Surrogate-model predictions

ML-HSE06 run on m-zirconium(IV) oxide, Ni–I defect pair (Ni_Zr–I_O) finished: E_b (I_O⁺ + Ni_Zr²⁻ -> (I_O–Ni_Zr)⁻, isolated defects minus complex) = 1.78 eV
ML-predicted HSE06 run on monoclinic HfO2 in P21/c, Nb on Hf's site next to interstitial Fe (remark: shallow levels aren't counted) finished: (2-/3-) defect level above the top of the valence band = 5.63 eV
surrogate HSE06 run on alpha-quartz silicon(IV) oxide, Y–Fe defect pair (Y_Si–Fe_Si) finished: E_b (Fe_Si⁺ + Y_Si⁰ -> (Fe_Si–Y_Si)⁺, isolated defects minus complex) = 1.13 eV
ML-HSE06 run on hexagonal lanthanum sesquioxide in P-3m1, Sn–C defect pair (Sn_La–C_O) finished: E_b (C_O⁻ + Sn_La⁺ -> (C_O–Sn_La)⁰, isolated defects minus complex) = 1.57 eV
ML-HSE06 run on 3C-carborundum, migration of the Ba_C–V_C pair, charge state +2 finished: migration barrier = 5.99 eV
ML-HSE06 run on zinc-blende GaAs in F-43m, Sn on Ga's site next to interstitial Fe finished: E_b (neutral defects, isolated defects minus complex) = 0.01 eV
surrogate HSE06 run on Si2N2O (disilicon dinitride oxide) in Cmc21, Se–Cl defect pair (Se_O–Cl_N) (remark: shallow levels aren't counted) finished: (2+/0) defect level above the top of the valence band = 3.51 eV
surrogate HSE06 run on rutile germanium(IV) oxide, migration of the N interstitial, charge state 0 finished: migration barrier = 1.49 eV
ML-estimated HSE06 run on beta-trisilicon tetranitride, Mn–Mg defect pair (Mn_Si–Mg_Si) (remark: shallow levels aren't counted) finished: (3-/4-) defect level below the bottom of the conduction band = 1.46 eV
ML-estimated HSE06 run on hexagonal gallium mononitride, Cr–Zn defect pair (Cr_i–Zn_Ga) (remark: shallow levels aren't counted) finished: (+/0) defect level above the top of the valence band = 2.28 eV
ML-r2SCAN run on rhombohedral lithium metatantalate, migration of the Fe interstitial, charge state +3 finished: migration barrier = 2.13 eV
ML-predicted HSE06 run on alpha-aluminum(III) oxide, N–K defect pair (N_i–K_i) (remark: shallow levels aren't counted) finished: (2+/+) defect level above the top of the valence band = 2.39 eV
surrogate r2SCAN run on WC-type tantalum(III) nitride, migration of the Mo_N–V_N pair finished: migration barrier = 4.85 eV
ML-HSE06 run on diamond cubic elemental silicon in Fd-3m, O–Fe defect pair (O_i–Fe_i) finished: E_b (neutral defects, isolated defects minus complex) = 0.43 eV
estimated HSE06 run on monoclinic gallium sesquioxide, La–Ag defect pair (La_Ga–Ag_Ga) (remark: shallow levels aren't counted) finished: (0/-) defect level above the top of the valence band = 1.6 eV
ML-predicted HSE06 run on zinc-blende GaSb in F-43m, I on Sb's site next to Mg on Ga's site finished: E_b (I_Sb²⁺ + Mg_Ga⁻ -> (I_Sb–Mg_Ga)⁺, isolated defects minus complex) = 0.85 eV
surrogate HSE06 run on wurtzite zinc monoxide, migration of the Fe interstitial, charge state +1 finished: migration barrier = 0.48 eV
surrogate HSE06 run on 2H-tungsten(IV) sulfide, Re–B defect pair (Re_W–B_W) finished: E_b (B_W²⁻ + Re_W⁺ -> (B_W–Re_W)⁻, isolated defects minus complex) = 0.99 eV
surrogate HSE06 run on cubic zinc monosulfide, Co–Ga defect pair (Co_i–Ga_Zn) finished: E_b (Ga_Zn⁻ + Co_i⁺ -> (Ga_Zn–Co_i)⁰, isolated defects minus complex) = 0.99 eV
ML-estimated HSE06 run on wurtzite aluminium nitride, vacancy–Cd defect pair (V_N–Cd_Al) finished: E_b (neutral defects, isolated defects minus complex) = 5.23 eV
ML-estimated HSE06 run on 2H-moly disulfide, Li–Al defect pair (Li_i–Al_Mo) (remark: shallow levels aren't counted) finished: (-/2-) defect level below the bottom of the conduction band = 0.9 eV